Estimated by a model fitted to DFT

- NbRh3(110) on an iridium oxide (100) substrate: estimated r2SCAN+rVV10 interface separation energy 3.92 J m⁻²
- P4/nmm PrSF(001) on I4/mmm Ca2ZnN2(001): estimated r2SCAN+rVV10 interface separation energy 0.68 J m⁻²
- copper(II) sulfide (0001) on a SRO(100) substrate: estimated r2SCAN+rVV10 interface separation energy 1.54 J m⁻²
- thulium(10-10) on a tungsten trioxide (001) substrate: estimated r2SCAN+rVV10 (remark: this method failed a lab check: work of separation) interface separation energy 4.11 J m⁻²
- Y5Si3(10-10) on a BaNb4O6(100) substrate: estimated r2SCAN+rVV10 interface separation energy 2.54 J m⁻²
- Fm-3m Rb2Te(110) on I41/amd CaCrO4(101): estimated r2SCAN+rVV10 interface separation energy 0.56 J m⁻²
- nickel(100) on a bixbyite-type praseodymium(III) oxide (100) substrate: estimated r2SCAN+rVV10 (remark: this method failed a lab check: work of separation) interface separation energy 1.74 J m⁻²
- Pm-3n Nb3Au(110) on F-43m AlSb(110): estimated r2SCAN+rVV10 (remark: this method failed a lab check: work of separation) interface separation energy 2.62 J m⁻²
- manganese phosphorus trisulfide (001) on a Zr3GeO8(001) substrate: estimated r2SCAN+rVV10 interface separation energy 0.3 J m⁻²
- palladium monosilicide (011) on a barium tungstate (101) substrate: estimated r2SCAN+rVV10 (remark: this method failed a lab check: work of separation) interface separation energy 0.76 J m⁻²
- NbRu(101) on a Si3Ge(112) [diamond structure (110)] substrate: estimated r2SCAN+rVV10 (remark: this method failed a lab check: work of separation) interface separation energy 3.89 J m⁻²
- R-3 NaBiO3(0001) on R3m MoS2(0001): estimated r2SCAN+rVV10 interface separation energy 0.33 J m⁻²